(NO2)8(VCl6)(PCl6)7 in Cmmm, #65 | ML-HSE06+D3 | estimated band gap: 2.67 eV
Cs2SrCd2O4 in C2/m | ML-HSE | estimated band gap: 2.76 eV